Neither calculated nor measured, every value below is a machine-learned model's estimate of what the named method would find. Some random noise has been added.

In this work, the dopant segregation energy for an interstitial O atom at the ScIr/Si(111) interface (remark: an idealized interface) at the ML-r2SCAN level is -1.04 eV.
ML-HSE06 predicts the defect-defect binding energy for Ni at a site normally held by Te next to C on the Te sublattice in monolayer MoTe2 (remark: all defects neutral) to be 1.4 eV.
Note that the ML-r2SCAN interfacial segregation energy for the ScSi/Ge(001) heterointerface hosting Se substituting for Ge (remark: an idealized interface) is -2.90 eV.
Property: segregation energy (minimum dopant energy over interface sites minus its energy within the semiconductor); system: a substitutional C atom at the plane of contact between Zr2Si and Ge(111) (remark: an idealized interface); ML-r2SCAN value: -1.7 eV.
This section concerns a Ba-for-Ge substitution neighboring interstitial Sc in zinc blende Si₀.₅Ge₀.₅ (F4̄3m, chemically ordered alloy), whose pair binding energy (neutral pair from neutral constituents, positive = bound) in ML-HSE06 is about 3.1 eV.
Next is one Fe atom in an interstitial position at the ScRh3/Si(001) interface (remark: an idealized interface), where ML-r2SCAN puts the solute segregation energy (energy with the dopant at its preferred interface site less that with it in the semiconductor) at -1.9 eV.
The ML-r2SCAN prediction for the segregation energy (final minus initial energy as the dopant leaves the semiconductor interior for the best interface site) of the Nb3Au2/SiGe(110) heterointerface hosting an extra H atom between lattice sites (remark: an idealized interface) is -0.93 eV.
In this work, the work of separation (relaxed, with the impurity staying on whichever surface gives the lower energy) for Sr(001) bonded to ZrN(110) (rock salt type) with 12.8 atoms/nm² of N in between (remark: not checked against measurements) at the ML-r2SCAN level is about 2.8 J m⁻².
For Cu(001) on NiSi(011) (MnP type) with an amount of F equivalent to 2/3 ML trapped beneath the film (remark: this method has passed no lab check, and failed one on pairs that react), we find the ML-r2SCAN+rVV10 work of separation (relaxed separated slabs minus the joined interface, per unit area, with the impurity on its preferred side) to be 0.5 J m⁻².
The ML-r2SCAN+rVV10 data give the interfacial work of separation (both surfaces relaxed, impurity retained by the one that binds it more strongly) for the Cu(111)-on-Sr-terminated SrMoO3(001) (cubic perovskite type) interface carrying a sheet density of 1.3e15 C atoms per cm² (remark: this method has passed no lab check, and failed one on pairs that react) as about 1.6 J m⁻².
